Estimated by a model fitted to DFT

Q: What does ML-r2SCAN+rVV10 give for SrMg₂Sb₂ (101̄1) [P3̄m1] on GaPO₄ (0001) [P3₁21]?
A: The work of separation is 1.84 J/m².

Task: estimate the ML-r2SCAN+rVV10 result for Cmcm NiB(111) on P63/mmc Re(10-10).
Answer: work of separation 4.76 J/m²

Task: estimate the ML-r2SCAN+rVV10 result for YNi₂ (100) [Fd3̄m] on NbAs₂ (201̄) [C2/m].
Answer: work of separation 2.99 J/m²

Q: What does ML-r2SCAN+rVV10 give for P63/mcm Ti5Si3(0001) on R-3 SbI3(0001) (remark: this method failed a lab check: work of separation)?
A: The work of separation is 2.03 J/m².

Q: What does ML-r2SCAN+rVV10 give for PdCoO₂ (0001) [R3̄m] on NdSb (100) [Fm3̄m]?
A: The work of separation is 3.31 J/m².

Task: estimate the ML-r2SCAN+rVV10 result for Se (101̄0) [P3₁21] on HfO₂ (101̄) [P2₁/c].
Answer: work of separation 0.5 J/m²

Q: What does ML-r2SCAN+rVV10 give for Nb₃Au (110) [Pm3̄n] on ZrMo₂ (110) [Fd3̄m]?
A: The work of separation is 5.6 J/m².

Q: What does ML-r2SCAN+rVV10 give for Co₂AlSi₂ (0001) [P3̄m1] on ZrSiO₄ (100) [I4₁/amd] (remark: this method failed a lab check: work of separation)?
A: The work of separation is 0.8 J/m².